Crystal	Space group	Method	Unscreened Drude plasma frequency ħω_p [eV]
Pd4SbSi3	Pm	ML-r2SCAN meta-GGA	4.99
Sr9Ca3Y4O4	P63/mmc	ML-r2SCAN+rVV10	1.59
LaScZn4	P6/mmm	ML-r2SCAN meta-GGA	3.77
MgAlRh6	P4/mmm	ML-r2SCAN meta-GGA	5.54
In4Rh2ZnBa	R-3m	ML-r2SCAN meta-GGA	4.63
Zr9MnIn2	Pm-3m	ML-r2SCAN+rVV10	2.87
RuCu2IrGa4	R-3m	ML-r2SCAN meta-GGA	4.99
YZr2Mn3Fe3	Pm	ML-r2SCAN meta-GGA	2.01
SrMg2Ga2	I4/mmm	ML-r2SCAN meta-GGA	5.15
Cr4NiGaC2	P-6m2	ML-r2SCAN meta-GGA	2.33
Sr3Pt4Ga4	Pmmm	ML-r2SCAN meta-GGA	3.61
Ni3GaP	P63/mmc	ML-r2SCAN meta-GGA	4.57
ZrCu6Ga6	Immm	ML-r2SCAN meta-GGA	5.24
Y4AgCu3	I4/mmm	ML-r2SCAN meta-GGA	4.72
Dy6SbTe3Se2	C2/m	ML-r2SCAN+rVV10	3.54
Hf2NiIrCu2Ba2	P-4m2	ML-r2SCAN meta-GGA	3.73